KTaO3/K0.5Ag0.5Ta0.75Nb0.25O3 on NdGaO3(001) by an ML model of a dielectric-dependent hybrid with spin–orbit coupling (remark: this method failed a lab check) => conduction-band offset (K0.5Ag0.5Ta0.75Nb0.25O3 minus KTaO3) -0.16 eV
LaGaxSc1−xO3 (x = 0.75)/KTaO3 heterojunction grown on Ba0.5Pb0.5TiO3(001) by an ML model of a dielectric-dependent hybrid with spin–orbit coupling (remark: this method failed a lab check) => conduction-band offset (KTaO3 minus LaGa0.75Sc0.25O3) -2.77 eV
AgTaxNb1−xO3 (x = 0.25)/KNbO3 heterojunction grown on KNb0.25Sb0.75O3(001) by an ML model of a dielectric-dependent hybrid with spin–orbit coupling (remark: this method failed a lab check) => conduction-band offset (KNbO3 minus AgTa0.25Nb0.75O3) -0.11 eV
β-Al1.25In0.5Ga0.25O3/β-Al0.5Ga1.5O3 on β-Al1.25Ga0.75O3(010) by an ML model of a dielectric-dependent hybrid with spin–orbit coupling (remark: this method failed a lab check) => conduction-band offset (β-Al0.5Ga1.5O3 minus β-Al1.25In0.5Ga0.25O3) 0.22 eV
β-Al1.5Ga0.5O3/β-AlGaO3 on β-Ga2O3(001) by an ML model of a dielectric-dependent hybrid with spin–orbit coupling (remark: this method failed a lab check) => conduction-band offset (β-AlGaO3 minus β-Al1.5Ga0.5O3) -0.37 eV
CaxPb1−xZrO3 (x = 0.5)/Ba0.5Sr0.5Zr0.75Hf0.25O3 heterojunction grown on KTaO3(001) by an ML model of a dielectric-dependent hybrid with spin–orbit coupling (remark: this method failed a lab check) => conduction-band offset (Ba0.5Sr0.5Zr0.75Hf0.25O3 minus Ca0.5Pb0.5ZrO3) -0.31 eV
PbHfO3/SrZrxSn1−xO3 (x = 0.5) heterojunction grown on BaSn0.5Ge0.5O3(001) by an ML model of a dielectric-dependent hybrid with spin–orbit coupling (remark: this method failed a lab check) => conduction-band offset (SrZr0.5Sn0.5O3 minus PbHfO3) 2.10 eV
LaInO3/PbZrO3 heterojunction grown on La0.5Y0.5ScO3(001) by an ML model of a dielectric-dependent hybrid with spin–orbit coupling (remark: this method failed a lab check) => conduction-band offset (PbZrO3 minus LaInO3) -1.03 eV
PbSnO3/BaZrxSn1−xO3 (x = 0.75) heterojunction grown on NdScO3(001) by an ML model of a dielectric-dependent hybrid with spin–orbit coupling (remark: this method failed a lab check) => conduction-band offset (BaZr0.75Sn0.25O3 minus PbSnO3) 1.79 eV
β-In0.5Ga1.5O3/β-In0.25Ga1.75O3 on β-Al1.25In0.5Ga0.25O3(001) by an ML model of a dielectric-dependent hybrid with spin–orbit coupling (remark: this method failed a lab check) => conduction-band offset (β-In0.25Ga1.75O3 minus β-In0.5Ga1.5O3) 0.16 eV
β-Ga2O3/β-(InxGa1−x)2O3 (x = 0.25) heterojunction grown on β-Ga2O3(−201) by an ML model of a dielectric-dependent hybrid with spin–orbit coupling (remark: this method failed a lab check) => conduction-band offset (β-In0.5Ga1.5O3 minus β-Ga2O3) -0.17 eV
LaScO3/LaAlxY1−xO3 (x = 0.25) heterojunction grown on Ba0.5Pb0.5SnO3(001) by an ML model of a dielectric-dependent hybrid with spin–orbit coupling (remark: this method failed a lab check) => conduction-band offset (LaAl0.25Y0.75O3 minus LaScO3) 0.55 eV
PbTiO3/SrZrxTi1−xO3 (x = 0.25) heterojunction grown on PrLuO3(001) by an ML model of a dielectric-dependent hybrid with spin–orbit coupling (remark: this method failed a lab check) => conduction-band offset (SrZr0.25Ti0.75O3 minus PbTiO3) 0.27 eV
β-Ga2O3/β-(InxGa1−x)2O3 (x = 0.25) heterojunction grown on β-Al0.25Ga1.75O3(010) by an ML model of a dielectric-dependent hybrid with spin–orbit coupling (remark: this method failed a lab check) => conduction-band offset (β-In0.5Ga1.5O3 minus β-Ga2O3) -0.54 eV
YScO3/BiScO3 heterojunction grown on SrSnO3(001) by an ML model of a dielectric-dependent hybrid with spin–orbit coupling (remark: this method failed a lab check) => conduction-band offset (BiScO3 minus YScO3) -2.16 eV
LaAlO3/La0.5Y0.5Al0.25Sc0.75O3 heterojunction grown on BiAlO3(001) by an ML model of a dielectric-dependent hybrid with spin–orbit coupling (remark: this method failed a lab check) => conduction-band offset (La0.5Y0.5Al0.25Sc0.75O3 minus LaAlO3) 0.80 eV
PbTiO3/K0.5Ag0.5SbO3 on LaScO3(001) by an ML model of a dielectric-dependent hybrid with spin–orbit coupling (remark: this method failed a lab check) => conduction-band offset (K0.5Ag0.5SbO3 minus PbTiO3) -1.81 eV
YxBi1−xScO3 (x = 0.5)/CaxPb1−xSnO3 (x = 0.5) heterojunction grown on KTaO3(001) by an ML model of a dielectric-dependent hybrid with spin–orbit coupling (remark: this method failed a lab check) => conduction-band offset (Ca0.5Pb0.5SnO3 minus Y0.5Bi0.5ScO3) -1.09 eV
β-(AlxGa1−x)2O3 (x = 0.625)/β-Al0.75In0.5Ga0.75O3 heterojunction grown on β-Al0.5Ga1.5O3(001) by an ML model of a dielectric-dependent hybrid with spin–orbit coupling (remark: this method failed a lab check) => conduction-band offset (β-Al0.75In0.5Ga0.75O3 minus β-Al1.25Ga0.75O3) -1.14 eV
β-(AlxGa1−x)2O3 (x = 0.625)/β-Al0.5In0.25Ga1.25O3 heterojunction grown on β-Al0.5Ga1.5O3(001) by an ML model of a dielectric-dependent hybrid with spin–orbit coupling (remark: this method failed a lab check) => conduction-band offset (β-Al0.5In0.25Ga1.25O3 minus β-Al1.25Ga0.75O3) -0.98 eV
Sr0.5Ca0.5SnO3/LaAl0.25Lu0.75O3 on GdScO3(001) by an ML model of a dielectric-dependent hybrid with spin–orbit coupling (remark: this method failed a lab check) => conduction-band offset (LaAl0.25Lu0.75O3 minus Sr0.5Ca0.5SnO3) 2.97 eV
BiGaO3/NaxAg1−xSbO3 (x = 0.5) heterojunction grown on LaAlO3(001) by an ML model of a dielectric-dependent hybrid with spin–orbit coupling (remark: this method failed a lab check) => conduction-band offset (Na0.5Ag0.5SbO3 minus BiGaO3) -2.00 eV
β-Al0.25In0.25Ga1.5O3/β-Al0.75In0.5Ga0.75O3 heterojunction grown on β-Al0.25Ga1.75O3(001) by an ML model of a dielectric-dependent hybrid with spin–orbit coupling (remark: this method failed a lab check) => conduction-band offset (β-Al0.75In0.5Ga0.75O3 minus β-Al0.25In0.25Ga1.5O3) 0.02 eV
BaHfxTi1−xO3 (x = 0.5)/SrZrxHf1−xO3 (x = 0.5) heterojunction grown on SrHfO3(001) by an ML model of a dielectric-dependent hybrid with spin–orbit coupling (remark: this method failed a lab check) => conduction-band offset (SrZr0.5Hf0.5O3 minus BaHf0.5Ti0.5O3) 1.52 eV